Machine-learning estimates, not calculations

compound, functional, remark, work per unit area to separate the interface into two free surfaces [J/m2]
Re (0001)/V₃Sn (110) junction, ML-r2SCAN+rVV10, -, 5.61
YB₆ (110)/Sc₂S₃ (001) junction, ML-r2SCAN+rVV10, this method failed a lab check: work of separation, 1.25